formula; theory; remark; electron injection barrier [eV]
P-6m2 NbN(10-12) on Pn-3m Cu2O(110); ML-r2SCAN+rVV10 with HSE06 band edges; this method failed a lab check; 0.64
Pm-3m NiAl (110) contact on P21/m HfSe3 (001); ML-r2SCAN+rVV10 with HSE06 band edges; this method failed a lab check; 0.12
P63/mmc V2AlC (0001) contact on Pnma CaTiO3 (001); ML-r2SCAN+rVV10 with HSE06 band edges; this method failed a lab check; 0.17
P63/mmc Hf(0001) on F-43m ZnS(110), fit 4; ML-r2SCAN+rVV10 with HSE06 band edges; this method failed a lab check; 0.77
P6/mmm ThNi2(0001) on Fm-3m NaI(100); ML-r2SCAN+rVV10 with HSE06 band edges; this method failed a lab check; 1.85
Pm-3m LuPd(111) on Pnma SrCaSi(001); ML-r2SCAN+rVV10 with HSE06 band edges; this method failed a lab check; 0.53
Cmcm TaB (111) contact on Pmn21 Cu2CdSiSe4 (010); ML-r2SCAN+rVV10 with HSE06 band edges; this method failed a lab check; 0.53
Pm-3m NiAl(111) on P4/mmm K2PtCl4(100); ML-r2SCAN+rVV10 with HSE06 band edges; this method failed a lab check; 0.79
Pnma SrRuO3 (010) contact on P41212 TeO2 (101); ML-r2SCAN+rVV10 with HSE06 band edges; this method failed a lab check; 1.52
Fm-3m Pb(110) on I41/a ZrGeO4(001); ML-r2SCAN+rVV10 with HSE06 band edges; this method failed a lab check; 1.03
P63/mcm Zr5Si3(0001) on C2/m As2Te3(001); ML-r2SCAN+rVV10 with HSE06 band edges; this method failed a lab check; 0.21
R32 Ni3S2(01-12) on Fm-3m LaP(100); ML-r2SCAN+rVV10 with HSE06 band edges; this method failed a lab check; -0.26
Cmcm ZrTe5 (010) contact on C2/c SrAl4O7 (001); ML-r2SCAN+rVV10 with HSE06 band edges; this method failed a lab check; 2.66
Pnnm NiSb2 (101) contact on P63/mmc Na3P (0001); ML-r2SCAN+rVV10 with HSE06 band edges; this method failed a lab check; 0.35
P4/mmm NbRu (101) contact on P21/c As2Se3 (010); ML-r2SCAN+rVV10 with HSE06 band edges; this method failed a lab check; 1.27
P6/mmm ThNi2(10-10) on Pnma CaSc2O4(100); ML-r2SCAN+rVV10 with HSE06 band edges; this method failed a lab check; 1.75
P63/mmc V2AlC (0001) contact on Fm-3m Na2Se (111); ML-r2SCAN+rVV10 with HSE06 band edges; this method failed a lab check; -0.08
P63/mcm Ti5Si3 (0001) contact on Pnma NaMgF3 (010); ML-r2SCAN+rVV10 with HSE06 band edges; this method failed a lab check; 2.13
Pnma TiSi(001) on Fm-3m Tl2PtCl6(110); ML-r2SCAN+rVV10 with HSE06 band edges; this method failed a lab check; 0.29
R-3m Bi4Se3 (0001) contact on Ima2 Ca2Al2O5 (010); ML-r2SCAN+rVV10 with HSE06 band edges; this method failed a lab check; 2.53
P21/m Pt6Si5(001) on Pnma Ba3GeO(010); ML-r2SCAN+rVV10 with HSE06 band edges; this method failed a lab check; 0.74
P63/mmc Ho(10-10) on P63mc CdSe(10-10); ML-r2SCAN+rVV10 with HSE06 band edges; "this method failed a lab check; 4f levels left out"; -0.24
Fm-3m Rh2P(100) on Pnnm RuSb2(010); ML-r2SCAN+rVV10 with HSE06 band edges; this method failed a lab check; -0.11
Pm-3m NiAl(110) on Fm-3m RbCl(100); ML-r2SCAN+rVV10 with HSE06 band edges; this method failed a lab check; 3.10
Fm-3m PaN (100) contact on Pm-3m SrTiO3 (100); ML-r2SCAN+rVV10 with HSE06 band edges; this method failed a lab check; 0.15
P4/mbm Hf3Ge2 (110) contact on Pnma LaYO3 (100); ML-r2SCAN+rVV10 with HSE06 band edges; this method failed a lab check; 2.03
P21/m ZrTe3 (001) contact on Fm-3m CaS (100); ML-r2SCAN+rVV10 with HSE06 band edges; this method failed a lab check; 2.80
Fm-3m LaTe (100) contact on C2/m Al2O3 (100); ML-r2SCAN+rVV10 with HSE06 band edges; this method failed a lab check; 1.17
Fm-3m TiC(100) on P21/c La2Si2O7(011); ML-r2SCAN+rVV10 with HSE06 band edges; this method failed a lab check; 4.35
I4/m Ti5Se4(100) on Fm-3m BaO(100); ML-r2SCAN+rVV10 with HSE06 band edges; this method failed a lab check; 0.85
P4/mmm MnPt (110) contact on Pbcm CaNb2O4 (010); ML-r2SCAN+rVV10 with HSE06 band edges; this method failed a lab check; 2.11
Fm-3m Pb (100) contact on Fm-3m RbF (100); ML-r2SCAN+rVV10 with HSE06 band edges; this method failed a lab check; 3.18